Estimates for ideal, clean interfaces

formula & functional & remark & interfacial work of separation [J/m2] \\
\hline
Cmcm YGe(010) on Pm-3n Mo3Si(110) & ML-estimated r2SCAN+rVV10 & - & 3.31 \\
interface between Pd(001) and tugarinovite-type MoO$_2$(010) & ML-estimated r2SCAN+rVV10 & this method has passed no lab check, and failed one on pairs that react & 1.55 \\
film of Ba$_3$SiO$_5$(001) [I4/mcm] on BeSe(100) [F-43m] & ML-estimated r2SCAN+rVV10 & - & 1.64 \\
I4/mcm CuAl2(101) on Pmn21 Cu3AsS4(010) & ML-estimated r2SCAN+rVV10 & this method failed a lab check: work of separation & 1.81 \\
film of Na(111) [Im-3m] on BeO(10-10) [P6$_3$mc] & ML-estimated r2SCAN+rVV10 & this method failed a lab check: work of separation & 0.5 \\
Pm-3m Pd3Sn(111) on P-3m1 SrMg2Sb2(0001) & ML-estimated r2SCAN+rVV10 & this method failed a lab check: work of separation & 1.39 \\
film of ThIr$_5$(10-10) [P6/mmm] on CoB(210) [Pnma] & ML-estimated r2SCAN+rVV10 & - & 3.92 \\
film of PrMg(100) [Pm-3m] on Tb(10-10) [P6$_3$/mmc] & ML-estimated r2SCAN+rVV10 & - & 2.48 \\
film of LiPb(11-20) [R-3m] on LuS(100) [Fm-3m] & ML-estimated r2SCAN+rVV10 & - & 0.82 \\
film of PtSe$_2$(0001) [P-3m1] on Cu$_2$CdGeS$_4$(010) [Pmn2$_1$] & ML-estimated r2SCAN+rVV10 & this method failed a lab check: work of separation & 0.41 \\
film of HoRh(110) [Pm-3m] on Zr$_9$S$_2$(001) [I4$_1$/amd] & ML-estimated r2SCAN+rVV10 & - & 3.05 \\
film of CuTe(001) [Pmmn] on PbI$_2$(0001) [P6$_3$mc] [4H polytype] & ML-estimated r2SCAN+rVV10 & this method failed a lab check: work of separation & 0.2 \\
Fdd2 Ag2O3(010) on I4/mcm TlInSe2(110) & ML-estimated r2SCAN+rVV10 & - & 1.9 \\
interface between Sn(100) and CrB-type NbB(111) & ML-estimated r2SCAN+rVV10 & this method has passed no lab check, and failed one on pairs that react & 2.38 \\
film of YZn(111) [Pm-3m] on Bi$_3$Se$_4$(0001) [R-3m] & ML-estimated r2SCAN+rVV10 & - & 3.27 \\
film of NbRh$_3$(100) [Pm-3m] on Sr$_2$TiO$_4$(001) [I4/mmm] & ML-estimated r2SCAN+rVV10 & this method failed a lab check: work of separation & 2.33 \\